Estimated by a model fitted to DFT

diamond-cubic Ge (No. 227), V(Ge)–Cl(i) center
functional: ML-predicted HSE06
binding energy (positive if they attract) (between neutral defects): 2.54 eV

baddeleyite-type HfO2, Zr(Hf)–Be(i) center
functional: ML-HSE06
remark: shallow levels aren't counted
transition level above valence band (0/-1): 5.39 eV

4H-SiC (No. 186), O(Si)–S(Si) center
functional: surrogate HSE06
remark: shallow levels aren't counted
transition level above valence band (+1/0): 2.11 eV

monoclinic ZrO2, W(Zr)–Na(i) center
functional: ML-HSE06
binding energy (positive if they attract) (W_Zr(-1) + Na_i(+1) → W_Zr–Na_i(0)): 0.47 eV

zincblende GaSb (No. 216), F(Sb)–F(i) center
functional: estimated HSE06
binding energy (positive if they attract) (F_Sb(0) + F_i(-1) → F_Sb–F_i(-1)): 1.07 eV

zincblende InP (No. 216), Ge(In)–H(i) center
functional: ML-HSE06
binding energy (positive if they attract) (Ge_In(+1) + H_i(-1) → Ge_In–H_i(0)): 0.96 eV

zinc-blende GaAs (F-43m), C on Ga's site next to Ti on Ga's site
functional: surrogate HSE06
binding energy (positive if they attract) (C_Ga(-1) + Ti_Ga(0) → C_Ga–Ti_Ga(-1)): 0.34 eV

alpha-Al2O3, As(O)–Cl(O) center
functional: estimated HSE06
remark: shallow levels aren't counted
transition level above valence band (0/-2): 7.9 eV

β-Ga2O3 (C2/m), Re on Ga's site next to interstitial Mn
functional: ML-HSE06
remark: shallow levels aren't counted
transition level below conduction band (+3/+2): 1.98 eV

HfSiO4 (I41/amd), Mg on Si's site next to Y on Hf's site
functional: ML-HSE06
remark: shallow levels aren't counted
transition level above valence band (+1/0): 0.48 eV

InGaAs2 (indium gallium arsenide) (No. 115), ruthenium diffusing interstitially, ordered zinc-blende, +1 charge state
functional: ML-estimated HSE06
migration barrier: 0.69 eV

alpha-quartz GeO2, Sc(Ge)–K(i) center
functional: ML-predicted HSE06
remark: shallow levels aren't counted
transition level above valence band (+1/0): 1.13 eV

alpha-SnO (No. 129), defect pair of fluorine replacing oxygen and a vanadium interstitial
functional: ML-HSE06
binding energy (positive if they attract) (F_O(+1) + vanadium_i(+1) → F_O–vanadium_i(+2)): -0.09 eV

α-quartz SiO2 (No. 154), F(i)–O(i) center
functional: ML-HSE06
binding energy (positive if they attract) (F_i(-1) + O_i(-2) → F_i–O_i(-3)): -1.01 eV

wurtzite ZnO, V(O)–Li(i) center
functional: ML-estimated HSE06
binding energy (positive if they attract) (v_O(0) + Li_i(+1) → v_O–Li_i(+1)): 0.1 eV

beta-Si3N4, As(N)–Mn(Si) center
functional: surrogate HSE06
remark: shallow levels aren't counted
transition level below conduction band (0/-1): 3.33 eV